ML-r2SCAN+rVV10 gives a-Pb–As (48 at.% Pb and 52 at.% As) (remark: a learned potential made the glass) a tensile modulus of 28.6 GPa.

ML-r2SCAN+rVV10 gives a-Hf0.58Y0.23Al0.19Ox (remark: a learned potential made the glass) a tensile modulus of 141 GPa.

ML-r2SCAN+rVV10 gives a-B0.42Na0.27Si0.17Ge0.14Ox (remark: a learned potential made the glass) a tensile modulus of 40.3 GPa.

ML-r2SCAN+rVV10 gives amorphous Ta55Nb29Ba16 oxide (remark: a learned potential made the glass) a tensile modulus of 71 GPa.

ML-r2SCAN+rVV10 predicts that amorphous La71Co29 oxide (remark: a learned potential made the glass) has a tensile modulus of 78 GPa.

ML-r2SCAN+rVV10 predicts that a-Ge-B-O-N (cation ratio Ge:B = 77:23, N/(N+O) = 0.13) (remark: a learned potential made the glass) has a tensile modulus of 51.3 GPa.

ML-r2SCAN+rVV10 gives a-Ca-Zr-O-N (cation ratio Ca:Zr = 63:37, N/(N+O) = 0.64) (remark: a learned potential made the glass) a tensile modulus of 83 GPa.

ML-r2SCAN+rVV10 predicts that a-B0.44Hf0.29Ta0.27Ox (remark: a learned potential made the glass) has a tensile modulus of 79 GPa.

ML-r2SCAN+rVV10 predicts that a-Si0.59P0.34Mg0.07Ox (remark: a learned potential made the glass) has a tensile modulus of 60 GPa.

ML-r2SCAN+rVV10 gives a-Ge–As–Se–S (22 at.% Ge, 21 at.% As, 18 at.% Se and 39 at.% S) (remark: a learned potential made the glass) a tensile modulus of 17.8 GPa.

ML-r²SCAN gives Co–Fe–Ni–B metallic glass (48 at.% Co, 15 at.% Fe, 13 at.% Ni and 24 at.% B) (remark: a learned potential made the glass; the modulus is about 15% above a fully relaxed glass's) a tensile modulus of 178 GPa.

ML-r2SCAN+rVV10 gives a-Si0.73Ti0.2B0.07Ox (remark: a learned potential made the glass) a tensile modulus of 59 GPa.

ML-r²SCAN predicts that W–Fe–B metallic glass (45 at.% W, 38 at.% Fe and 17 at.% B) (remark: a learned potential made the glass; the modulus is about 15% above a fully relaxed glass's) has a tensile modulus of 206 GPa.

ML-r2SCAN+rVV10 gives a-Al-Ti-Si-La-O-N (cation ratio Al:Ti:Si:La = 74:15:6:5, N/(N+O) = 0.44) (remark: a learned potential made the glass) a tensile modulus of 172 GPa.

ML-r2SCAN+rVV10 predicts that a-Zr0.68Mg0.32Ox (remark: a learned potential made the glass) has a tensile modulus of 137 GPa.

ML-r2SCAN+rVV10 gives a-Ta–Se–S (5 at.% Ta, 57 at.% Se and 38 at.% S) (remark: a learned potential made the glass) a tensile modulus of 11.8 GPa.

ML-r2SCAN+rVV10 gives amorphous Al58Y21Si21 oxide (remark: a learned potential made the glass) a tensile modulus of 117 GPa.

ML-r2SCAN+rVV10 gives amorphous Ta70Zr16Ba14 oxide (remark: a learned potential made the glass) a tensile modulus of 86 GPa.

ML-r2SCAN+rVV10 predicts that a-Al-Sc-Si-O-N (cation ratio Al:Sc:Si = 67:17:16, N/(N+O) = 0.5) (remark: a learned potential made the glass) has a tensile modulus of 180 GPa.

ML-r2SCAN+rVV10 predicts that a-Hf-Pb-Zr-O-N (cation ratio Hf:Pb:Zr = 63:20:17, N/(N+O) = 0.5) (remark: a learned potential made the glass) has a tensile modulus of 124 GPa.

ML-r2SCAN+rVV10 gives amorphous Hf85Sc15 oxide (remark: a learned potential made the glass) a tensile modulus of 150 GPa.

ML-r²SCAN predicts that Ta–Hf–B metallic glass (80 at.% Ta, 6 at.% Hf and 14 at.% B) (remark: a learned potential made the glass; the modulus is about 15% above a fully relaxed glass's) has a tensile modulus of 161 GPa.

ML-r2SCAN+rVV10 gives amorphous Si76La21Al3 oxynitride with 19% N (remark: a learned potential made the glass) a tensile modulus of 91 GPa.

ML-r²SCAN predicts that Co–Zr–Fe–B metallic glass (33 at.% Co, 24 at.% Zr, 9 at.% Fe and 34 at.% B) (remark: a learned potential made the glass; the modulus is about 15% above a fully relaxed glass's) has a tensile modulus of 177 GPa.